Surrogate-model predictions

zinc-blende InP (F-43m), Ca-on-In substitution with substitutional Na on the In site as its nearest neighbour
functional: surrogate HSE06
binding energy with pair and constituents neutral: 0.4 eV

baddeleyite-type HfO2, As-on-O substitution directly beside substitutional P on the Hf site
functional: surrogate HSE06
remark: shallow levels aren't counted
+2/0 ionization level above the VBM: 2.21 eV

diamond-cubic Ge (Fd-3m), Li substituting for Ge paired with a N interstitial
functional: ML-predicted HSE06
binding energy of the complex formed via Li_Ge(-1) + N_i(-1) → Li_Ge–N_i(-2): 1.57 eV

GaN, diffusing Mn interstitials in charge state +3, wurtzite
functional: ML-predicted r2SCAN
migration barrier: 1.33 eV

wurtzite AlN (P63mc), complex of As in place of one N atom and substitutional Ga on the Al sublattice
functional: ML-estimated HSE06
pair binding energy (As_N(+3) + Ga_Al(0) → As_N–Ga_Al(+3)): 0.4 eV

rutile SnO2, Mo_Sn substitution paired with a molybdenum atom occupying a tin site
functional: ML-estimated HSE06
binding energy evaluated at mid-gap: -1.05 eV

Y3Al5O12 (Ia-3d), C hopping via vacancies, garnet, on O's site, paired with a vacancy of O, charge +2
functional: ML-estimated HSE06
activation energy for migration: 1.72 eV

wurtzite BeO, nearest-neighbor pair of interstitial hydrogen and substitutional strontium on the beryllium sublattice
functional: ML-predicted HSE06
remark: shallow levels aren't counted
thermodynamic charge transition level (+2/+1) from the valence band: 0.11 eV

HfSiO4 (I41/amd), nearest-neighbor pair of Y on the Hf site and Sr on the Hf site
functional: surrogate HSE06
charge-neutral pair binding energy: 0.38 eV

antiferrodistortive SrTiO3, Al_Sr-Hf_Ti complex
functional: estimated HSE06
pair binding energy (Al_Sr(+1) + Hf_Ti(0) → Al_Sr–Hf_Ti(+1)): -0.02 eV

cubic Y2O3, complex of Ca substituting for Y and the S-on-O substitution at nearest-neighbour separation
functional: ML-predicted HSE06
remark: shallow levels aren't counted
energy of the +5/+3 transition above the valence band top: 0.37 eV

α-Al2O3, complex of substitutional Ca on the Al sublattice and a N interstitial
functional: estimated HSE06
binding energy of the +3 complex: 0.68 eV

Cu2O (Pn-3m), Ag_Cu-V_Cu complex
functional: ML-HSE06
neutral complex dissociation energy: 0.66 eV

La2O3, Nb on La moving with a neighbouring V_La with charge -1, hexagonal
functional: ML-estimated r2SCAN
migration energy: 2.13 eV

HfZrO4 (Pc), first-neighbour pair formed by P substituting for O and Re substituting for Zr, an ordered alloy
functional: ML-predicted HSE06
complex binding energy with E_F at the host's own trapped hole's level: -3.2 eV

YF3 (Pnma), B_int^-1, orthorhombic
functional: ML-estimated HSE06
rate-limiting migration barrier: 1.21 eV